Machine-learning estimates, not calculations

estimated r²SCAN+rVV10 run on Cmce Ga(111) on Pm-3m CoAl(110) finished: work per unit area to separate the interface into two free surfaces = 3 J m-2
estimated r²SCAN+rVV10 run on Pd5B2(100)/YPt2(110) interface finished: work per unit area to separate the interface into two free surfaces = 3.15 J m-2
estimated r²SCAN+rVV10 run on Fm-3m LiF(100) on Imma Zn2SnO4(001) [spinel (100)] finished: work per unit area to separate the interface into two free surfaces = 0.71 J m-2
estimated r²SCAN+rVV10 run on vanadium(110)/Pt3Si(11-1) interface finished: work per unit area to separate the interface into two free surfaces = 5.31 J m-2
estimated r²SCAN+rVV10 run on KNdS2(0001)/beryllium telluride (111)B interface finished: work per unit area to separate the interface into two free surfaces = 0.54 J m-2
estimated r²SCAN+rVV10 run on barium(110) in contact with dimolybdenum carbide (111) (remark: this method has passed no lab check, and failed one on pairs that react) finished: reversible work per unit area to separate the interface into two free surfaces = 1.93 J m-2
estimated r²SCAN+rVV10 run on palladium monogermanide (011)/zirconium silicon selenide (001) interface finished: work per unit area to separate the interface into two free surfaces = 0.57 J m-2
estimated r²SCAN+rVV10 run on I4/mmm Pt2Si(100) on I-42d AgAlS2(101) (remark: this method failed a lab check: work of separation) finished: work per unit area to separate the interface into two free surfaces = 1.31 J m-2
estimated r²SCAN+rVV10 run on silver(110)/titanium monosilicide (001) interface finished: work per unit area to separate the interface into two free surfaces = 2.13 J m-2
estimated r²SCAN+rVV10 run on cubic lanthanum(111)/Nb3Au(111) interface finished: work per unit area to separate the interface into two free surfaces = 2.97 J m-2
estimated r²SCAN+rVV10 run on YZn(100)/strontium fluoride (111) interface (remark: this method failed a lab check: work of separation) finished: work per unit area to separate the interface into two free surfaces = 0.84 J m-2
estimated r²SCAN+rVV10 run on hafnium pentatelluride (010)/CoPt(101) interface finished: work per unit area to separate the interface into two free surfaces = 1.04 J m-2